Machine-learning estimates, not calculations

[surrogate HSE06] 4H-SiC (space group P63mc), nearest-neighbour pair of B substituting for C and the Ag_C substitutional defect: binding energy (positive if they attract) (Ag_C(-1) + B_C(-1) → Ag_C–B_C(-2)) = 0.28 eV
[ML-predicted HSE06] baddeleyite-type HfO2, Br on O's site next to Ta on Hf's site: pair binding energy at total charge 0 = 0.86 eV
[ML-estimated HSE06] α-Al2O3, Ca on the Al site next to Zn at an Al site: binding energy (positive if they attract) (between neutral defects) = 0.58 eV
[surrogate HSE06] α-quartz SiO2, nearest-neighbour configuration of an empty Si lattice site and a single Sb atom replacing Si: binding energy at E_F = the valence band's top = 1.52 eV
[ML-predicted HSE06] wurtzite GaN, single Zn atom replacing Ga immediately neighbouring Mo occupying one Ga site: binding energy (Fermi level at mid-gap) = 0.98 eV